Surrogate-model predictions

P31c Si3N4(10-10) on Pnma YScO3(100) was studied in surrogate r2SCAN+rVV10, where its work of separation equals 3 J/m².
P-3m1 Co2AlSi2(01-11)/P6_3/mmc Zn(0001) was studied in surrogate r2SCAN+rVV10, where its work of separation equals 1.9 J/m².
Cmce CoGe2(110)/R-3m AgScO2(11-20) was studied in surrogate r2SCAN+rVV10 (remark: this method failed a lab check: work of separation), where its work of separation equals 1.2 J/m².
Pmmn TaNi3(001)/P4/mmm Ba2Nb5O9(001) was studied in surrogate r2SCAN+rVV10, where its work of separation equals 2 J/m².
Within surrogate r2SCAN+rVV10, Pnma ZrGe(110)/I4_1/a BaWO4(001) (remark: this method failed a lab check: work of separation) is found to have a work of separation of 0.8 J/m².
Within surrogate r2SCAN+rVV10, P6/mmm TaB2(0001) on P-3m1 SrMg2As2(10-11) (remark: this method failed a lab check: work of separation) is found to have a work of separation of 1.6 J/m².
Within surrogate r2SCAN+rVV10, P6_3/mmc Os(0001)/Fm-3m SrS(100) (remark: this method failed a lab check: work of separation) is found to have a work of separation of 0.9 J/m².
Im-3m V(110)/P-62m Pd2Si(10-10) was studied in surrogate r2SCAN+rVV10, where its work of separation equals 4.4 J/m².
Fm-3m HfB12(111)/Pnma Ni3B(010) was studied in surrogate r2SCAN+rVV10, where its work of separation equals 5.8 J/m².
Within surrogate r2SCAN+rVV10, Fd-3m YRh2(111)/P-3m1 TiSe2(0001) is found to have a work of separation of 2.2 J/m².
R3m NiS(11-20)/Fm-3m CdO(100) was studied in surrogate r2SCAN+rVV10 (remark: this method failed a lab check: work of separation), where its work of separation equals 0.6 J/m².
P6_3/mcm Hf5Ge3(10-10)/Pa-3 CuS2(100) was studied in surrogate r2SCAN+rVV10, where its work of separation equals 4.1 J/m².